Neural-network predictions for real and hypothetical materials:

Within ML-DFT-HSE06, Cl9 Na3 Tl2 (space group C2/c) is found to have a predicted min. direct gap of 3.32 eV.
B2 C1 O1 (space group Amm2) was studied in ML-r2SCAN+U, where its predicted min. direct gap equals 2.15 eV.
VOsOF7 (space group Pnma) was studied in ML-DFT-HSE06, where its predicted min. direct gap equals 2.43 eV.
BaMoO4 (barium molybdate) (space group Ia-3d) was studied in ML-r2SCAN+U, where its predicted min. direct gap equals 4.77 eV.
Ag1 Ga1 Se4 Sn1 (space group I-4) was studied in ML-DFT-HSE06, where its predicted min. direct gap equals 1.81 eV.
Within ML-DFT-r2SCAN, O11 Sr1 Zr5 (space group P2_1/c) is found to have a predicted min. direct gap of 4.50 eV.
Within ML-DFT-HSE06, Mg3 O8 Ta2 (space group Pc) is found to have a predicted min. direct gap of 5.64 eV.
F5 Hf1 In1 (space group C2/c) was studied in ML-DFT-HSE06, where its predicted min. direct gap equals 4.65 eV.
Within ML-DFT-r2SCAN, Li1 Te2 Y1 (space group I-42d) is found to have a predicted min. direct gap of 2.23 eV.
Eu1 Mg3 N4 Si1 (space group I4_1/a) was studied in ML-DFT-r2SCAN, where its predicted min. direct gap equals 0.69 eV.
Within ML-r2SCAN+U, La6Mo7O30 (space group R-3) is found to have a predicted min. direct gap of 3.53 eV.
Mg1 Rb2 S4 Si1 (space group Fddd) was studied in ML-DFT-HSE06, where its predicted min. direct gap equals 4.35 eV.
In1 Sc1 Se5 Zr1 (space group Pc) was studied in ML-r2SCAN+rVV10, where its predicted min. direct gap equals 0.97 eV.
Within ML-r2SCAN+rVV10, Pd4 S9 Se3 Si4 (space group P2) is found to have a predicted min. direct gap of 1.49 eV.
Fr2MgNpInBr12 (space group C2/c) was studied in ML-r2SCAN+rVV10, where its predicted min. direct gap equals 0.70 eV.
NaCo(SO4)F·2H2O (space group P21/m) was studied in ML-DFT-HSE06, where its predicted min. direct gap equals 5.34 eV.
Ba3 O18 Ra3 W4 (space group C2/m) was studied in ML-DFT-HSE06, where its predicted min. direct gap equals 4.86 eV.
Within ML-DFT-HSE06, Cd2 O2 Se3 Zn3 (space group P2_1) is found to have a predicted min. direct gap of 1.64 eV.
Within ML-DFT-HSE06, As2 Be1 Si2 (space group I-4m2) is found to have a predicted min. direct gap of 1.36 eV.
Within ML-DFT-HSE06, C28H30CaN6O8S2 (space group P-1) is found to have a predicted min. direct gap of 3.42 eV.
Ce1 K2 O7 Sr1 Te1 (space group P-1) was studied in ML-DFT-r2SCAN, where its predicted min. direct gap equals 2.30 eV.
Within ML-DFT-HSE06, Ba9 O24 Si6 Y2 (space group R-3) is found to have a predicted min. direct gap of 6.24 eV.
Within ML-DFT-HSE06, Br2 Cl4 Pu1 Rb2 (space group I4/mmm) is found to have a predicted min. direct gap of 2.76 eV.
Within ML-DFT-r2SCAN, F4 Mn1 Sn1 (space group P2_1/c) is found to have a predicted min. direct gap of 3.39 eV.